{"formula": "Pd5Co24", "sg": "I-43m", "xc": "ML-r2SCAN, quasi-harmonic to first order", "αV/3 at 300 K (r2SCAN) [ppm/°C]": 12.6}
{"formula": "PdGeO4", "sg": "P2/m", "xc": "ML-r2SCAN, quasi-harmonic to first order", "αV/3 at 300 K (r2SCAN) [ppm/°C]": 6.0}
{"formula": "amorphous Al15Ge4As5Te76", "xc": "ML-HSE06", "remark": "a learned potential made the glass", "predicted bandgap energy with band tails omitted [eV]": 1.35}
{"formula": "lanthanum aluminate (LaAlO3)", "sg": "Pm-3m", "case": "(110) face, from the bulk band edges", "xc": "ML-r²SCAN", "ionization potential [eV]": 6.65}
{"formula": "Au2HgZn2", "sg": "I4/mmm", "case": "(001) surface", "xc": "ML-r2SCAN+rVV10", "work function φ [eV]": 4.46}
{"formula": "ZnMgMnO4F", "sg": "C2/c", "xc": "ML-r2SCAN+U", "CBM effective mass [m_e]": 2.9}
{"formula": "Rh4ZnB3", "sg": "Pmmm", "xc": "ML-r²SCAN", "bulk modulus B [GPa]": 244}
{"formula": "Na2Nb4O11", "sg": "R-3c", "case": "Na vacancy, in the growth that favours it most", "xc": "ML-r2SCAN with HSE06 band edges", "remark": "further charges may be stable", "formation energy ΔEf with the Fermi level at the center of the bandgap [eV]": 0.75}
{"formula": "Fe2Co5Sn", "sg": "Pbam", "xc": "ML-r²SCAN", "ΔEf [eV atom⁻¹]": 0.04}
{"formula": "Ni3PtSi4", "sg": "P21/m", "xc": "ML-r²SCAN", "remark": "without LO-TO splitting", "highest Γ-point phonon frequency [cm⁻¹]": 430}
{"formula": "PdCAg", "sg": "C2/c", "xc": "ML-r²SCAN", "bulk modulus B [GPa]": 133}
{"formula": "Fe4AlSi3", "sg": "P4/mmm", "xc": "ML-r²SCAN", "predicted band gap [eV]": 0.00}
{"formula": "Ga2GeS", "sg": "I-42d", "case": "interstitial Ga, in the growth that favours it most", "xc": "ML-r2SCAN with HSE06 band edges", "remark": "further charges may be stable", "formation energy ΔEf with the Fermi level at the center of the bandgap [eV]": 2.18}
{"formula": "SrZnO2", "sg": "Cmcm", "case": "Sr migration by the vacancy mechanism, charge: 2, path: the easiest", "xc": "ML-HSE06 on a learned potential's paths", "migration barrier [eV]": 1.51}
{"formula": "BaSm2PtO5", "sg": "P4/mbm", "case": "Ca at the Sm position (Ca_Sm)", "xc": "ML-r2SCAN with HSE06 band edges", "remark": "further charges may be stable; 4f levels left out", "(0/−1) acceptor level above the valence band [eV]": 0.60}
{"formula": "Ca5Au2/SiGe (110) metal-semiconductor junction", "xc": "ML-r²SCAN", "energy per unit interface area [J/m2]": -0.14}
{"formula": "crystalline Ti3VN4/a-HfO2 stack", "xc": "ML-r²SCAN", "remark": "a learned potential made the glass", "unrelaxed interfacial separation energy per unit area [J/m2]": 1.71}
{"formula": "Lu18Ga6TePt3Cl40", "sg": "Pmm2", "xc": "ML-r2SCAN+rVV10", "CBM effective mass [m_e]": 1.69}
{"formula": "Ba3Pt3Sn2", "sg": "Cmcm", "xc": "ML-r²SCAN", "ΔEf [eV atom⁻¹]": -0.83}
{"formula": "Nd2CoPtO6", "sg": "P21/c", "case": "(120) surface, from the bulk band edges", "xc": "ML-r²SCAN", "remark": "4f levels left out", "ionization potential [eV]": 5.09}
{"formula": "tetragonal Nb3Si2 (111) on trigonal La2O2Se (01-11)", "xc": "ML-r2SCAN+rVV10 with HSE06 band edges", "remark": "this method failed a lab check", "Schottky barrier to the conduction band [eV]": 0.94}
{"formula": "Fe5Zn3B", "sg": "P63/mcm", "case": "interchange of one B atom and one Zn atom, charge: 0", "xc": "ML-r²SCAN", "formation energy of a pair of neighbouring anti-site defects [eV]": 1.23}
{"formula": "La12Ga9Rh6W2Au3", "sg": "I4/mmm", "case": "(001) surface", "xc": "ML-r²SCAN", "work function φ [eV]": 2.63}
{"formula": "(001)-oriented ThPd2Si2 surface", "sg": "I4/mmm", "xc": "ML-r²SCAN", "work function φ [eV]": 2.87}